These notes report only estimates from a machine-learned model of what the named methods would give, not calculations or measurements. Some random noise has been added.

Within ML-estimated HSE06, the total binding energy (neutral cluster relative to all its separate neutral parts, positive if bound) for a vacancy decorated with four Sb on adjacent substitutional sites in diamond cubic Si (Fd-3m) comes to 6.2 eV.
System: a vacant site bordered by four C in substitutional positions in Si with the manganese interstitial attached; functional: ML-estimated HSE06; trapping energy (energy released when the neutral cluster binds one more neutral interstitial): 1.5 eV.
For the E_bind (neutral defects, energy released on pairing) for a complex of a substitutional F impurity and a Zn interstitial defect in diamond cubic Si (Fd-3m), the ML-estimated HSE06 value is 3.7 eV.
If you need the stepwise interstitial binding energy for the cobalt interstitial bound to the N3V complex in diamond cubic Si (Fd-3m) (remark: all defects neutral), ML-estimated HSE06 gives 1.28 eV.
The ML-estimated HSE06 binding energy (positive if they attract) (between neutral defects) for a vacancy of Si next to vanadium on Si's site in zinc-blende SiGe (F-43m, an ordered alloy) is 2.2 eV.
Evaluating the total complex binding energy (summed formation energies of the neutral constituents minus that of the neutral cluster) for a vacancy decorated with four Te on adjacent substitutional sites in Si-I with ML-estimated HSE06 gives 11.0 eV.
The entry for a vacant site bordered by one P and two C in substitutional positions in diamond-cubic germanium (Fd-3m, cubic) (remark: all defects neutral) records the ML-estimated HSE06 cumulative binding energy as 1.56 eV.
The table lists the ML-estimated HSE06 binding energy E<sub>b</sub> (positive if bound) for neutral defects for the carbon–tungsten complex (C<sub>i</sub>–W<sub>i</sub>) in diamond-cubic Ge as about 2.0 eV.
In the case of the cobalt–calcium complex (Co_i–Ca_Ge) in zinc blende Si0.5Ge0.5 (F-43m, no. 216, ordered mixed crystal), the binding energy E_b for neutral defects (positive = bound) from ML-estimated HSE06 is 2.14 eV.
Within the ML-estimated HSE06 approximation, the E_bind for neutral pair from neutral constituents (energy released on pairing) for a complex of substitutional Fe on the Si site and substitutional Pd on the Si site in zinc-blende SiGe (F-43m, an ordered alloy) takes the value about 0.4 eV.
The ML-estimated HSE06 data give the total binding energy (energy released on assembling the neutral cluster from isolated neutral defects) for the InMg3V cluster in diamond-cubic Ge (Fd3̄m, No. 227) as 3.92 eV.
The ML-estimated HSE06 binding energy Eb for neutral pair from neutral constituents (energy released on pairing) for a complex of substitutional Sc and substitutional Mn (ScSi–MnSi) in Si-I is 2.02 eV.
Applied to interstitial N next to interstitial Zn in diamond cubic Si (Fd-3m), ML-estimated HSE06 gives the E_bind (neutral pair from neutral constituents, positive if bound) as 1.75 eV.
In the case of the Ni_Si–Ag_Ge complex in zinc-blende GeSi (ordered alloy structure), the binding energy (positive if they attract) (between neutral defects) from ML-estimated HSE06 is 0.6 eV.
